Estimates for ideal, clean interfaces

When FeB-type TiB(101)/body-centered cubic Ta(100) is calculated with surrogate r²SCAN+rVV10, the ideal work of separation is 4.8 J/m². When Fm-3m TiC(100) on R-3m Ba2PCl(10-14) is calculated with surrogate r²SCAN+rVV10 (remark: this method failed a lab check: work of separation), the ideal work of separation is 0.8 J/m². We ran surrogate r²SCAN+rVV10 on tetragonal WSi₂(110)/orthorhombic ZnGeN₂(010) (remark: this method failed a lab check: work of separation) and found that its ideal work of separation is 2.4 J/m². We ran surrogate r²SCAN+rVV10 on pyrochlore Bi₂Ru₂O₇(110)/tetragonal Sn(100) and found that its ideal work of separation is 1.5 J/m².